These calculated values have been blurred a little, so none is exact.

The approximate r2SCAN+rVV10 with HSE06 band edges value of the conduction band offset of Cu2ZnSiTe4 with respect to RbDyO2 for I-42m Cu2ZnSiTe4(001) on R-3m RbDyO2(0001) (remark: 4f levels left out) is -4.71 eV.
For F-43m ZnS(110) with a Cmc2_1 Ge2ON2(110) overlayer, the conduction band offset of Ge2ON2 with respect to ZnS at the approximate r2SCAN+rVV10 with HSE06 band edges level of theory is about 0.73 eV.
We consider F-43m ZnTe(111)B with a P6_3mc CdSe(0001)A overlayer, for which the approximate r2SCAN+rVV10 with HSE06 band edges conduction band offset of CdSe with respect to ZnTe is about -1.5 eV.
This section concerns P4_2/mnm SnO2(110) with a Cmce Ba5Sb4(100) overlayer, whose conduction band offset of Ba5Sb4 with respect to SnO2 in approximate r2SCAN+rVV10 with HSE06 band edges is 0.8 eV.
